At the ML-r²SCAN + spin-orbit coupling level, CdAl2OS3 [P1, triclinic] shows a coefficient α of the linear-in-k spin splitting in the conduction band of 0.0693 eV Å. According to ML-r²SCAN + spin-orbit coupling, SrTi(CH2)3 [C2/c, monoclinic] has a coefficient α of the linear-in-k spin splitting in the conduction band of 0.0000 eV Å. According to ML-r²SCAN + spin-orbit coupling, Ga2S5 [C2/m] has a coefficient α of the linear-in-k spin splitting in the conduction band of 0.0000 eV Å. At the ML-r²SCAN + spin-orbit coupling level, LiTlF4 [I-4, tetragonal] shows a coefficient α of the linear-in-k spin splitting in the conduction band of 0.0553 eV Å. At the ML-r²SCAN + spin-orbit coupling level, NH4ReO4 [I4_1/a, tetragonal] shows a coefficient α of the linear-in-k spin splitting in the conduction band of 0.0000 eV Å. At the ML-r²SCAN + spin-orbit coupling level, NaLaZr2N4 [Cmcm, orthorhombic] shows a coefficient α of the linear-in-k spin splitting in the conduction band of 0.0000 eV Å. According to ML-r²SCAN + spin-orbit coupling, ZrS5 [Cm, monoclinic] has a coefficient α of the linear-in-k spin splitting in the conduction band of 0.0692 eV Å. According to ML-r²SCAN + spin-orbit coupling, C7H5BrN2 [P2_1/c, monoclinic] has a coefficient α of the linear-in-k spin splitting in the conduction band of 0.0000 eV Å. According to ML-r²SCAN + spin-orbit coupling, KBe4InMo3O15 [P2_1/m, monoclinic] has a coefficient α of the linear-in-k spin splitting in the conduction band of 0.0000 eV Å. According to ML-r²SCAN + spin-orbit coupling, Tl2PdF6 [Fm-3m, cubic] has a coefficient α of the linear-in-k spin splitting in the conduction band of 0.0000 eV Å. According to ML-r²SCAN + spin-orbit coupling, MgCa(MoO3)2 [C2/c, monoclinic] has a coefficient α of the linear-in-k spin splitting in the conduction band of 0.0000 eV Å. At the ML-r²SCAN + spin-orbit coupling level, C12H13BrO6 [P-1, triclinic] shows a coefficient α of the linear-in-k spin splitting in the conduction band of 0.0000 eV Å.